Surrogate-model predictions

- Ce(111) on RuO2(110) (rutile structure): estimated r2SCAN+rVV10 (remark: this method has passed no lab check, and failed one on pairs that react) interfacial cleavage energy 5.13 J/m²
- film of Ni3Ge(110) (Pm-3m) on YGa2(10-11) (P6/mmm): estimated r2SCAN+rVV10 work of separation (WoS) 3.39 J/m²
- film of Cr2O3(0001) (R-3c) on CaCd2As2(0001) (P-3m1): estimated r2SCAN+rVV10 work of separation (WoS) 1.22 J/m²
- film of TaN(10-10) (P-6m2) on Ni2Ge(100) (Pnma): estimated r2SCAN+rVV10 work of separation (WoS) 1.63 J/m²
- film of Ti3O(10-10) (P-31c) on CaSb2O6(11-20) (P-31m): estimated r2SCAN+rVV10 (remark: this method failed a lab check: work of separation) work of separation (WoS) 4.84 J/m²
- film of YGa2(0001) (P6/mmm) on ZrSi(001) (Cmcm): estimated r2SCAN+rVV10 work of separation (WoS) 2.38 J/m²
- film of PdCu3(111) (Pm-3m) on InSb(110) (F-43m): estimated r2SCAN+rVV10 (remark: this method failed a lab check: work of separation) work of separation (WoS) 1.65 J/m²
- film of Pd2B(010) (Pnnm) on TmIn3(110) (Pm-3m): estimated r2SCAN+rVV10 work of separation (WoS) 2.98 J/m²
- P63/mmc PtSn(10-10) on Fm-3m LaP(100): estimated r2SCAN+rVV10 (remark: this method failed a lab check: work of separation) work of separation (WoS) 1.4 J/m²
- P42/mnm RuO2(100) on R-3m SrNiF6(11-20): estimated r2SCAN+rVV10 (remark: this method failed a lab check: work of separation) work of separation (WoS) 0.87 J/m²
- film of Nb3B4(001) (Immm) on K2PtS2(011) (Immm): estimated r2SCAN+rVV10 (remark: this method failed a lab check: work of separation) work of separation (WoS) 1.33 J/m²
- film of Au(111) (Fm-3m) on Sr2SnS4(010) (Ama2): estimated r2SCAN+rVV10 (remark: this method failed a lab check: work of separation) work of separation (WoS) 0.62 J/m²
- film of Ti8Se3(20-1) (C2/m) on Sn(100) (I41/amd): estimated r2SCAN+rVV10 work of separation (WoS) 3.15 J/m²
- film of LaMg2(100) (Fd-3m) on SiC(100) (F-43m): estimated r2SCAN+rVV10 (remark: this method failed a lab check: work of separation) work of separation (WoS) 4.08 J/m²
- Cmcm ScGe2(010) on Fm-3m CaSe(100): estimated r2SCAN+rVV10 (remark: this method failed a lab check: work of separation) work of separation (WoS) 0.72 J/m²
- K(110)/Pd-terminated PdCoO2(0001) interface: estimated r2SCAN+rVV10 (remark: this method has passed no lab check, and failed one on pairs that react) interfacial cleavage energy 1.43 J/m²